Predictions of a model fitted to DFT

With ML-DFT-r2SCAN, we obtain for Bi2PoO4Se (P4/mmm) (remark: without LO-TO splitting) a highest-frequency Γ mode without LO–TO splitting of 505 cm⁻¹.